Estimated by a model fitted to DFT

I4/mmm VNi3(001) on Pm-3m LaCd(100) by ML-predicted r²SCAN+rVV10 → work of separation (WoS) 3.3 J/m2
LaCuO2(01-12) (R-3m)/ZrO2(111) (Fm-3m) junction by ML-predicted r²SCAN+rVV10 → work of separation (WoS) 0.9 J/m2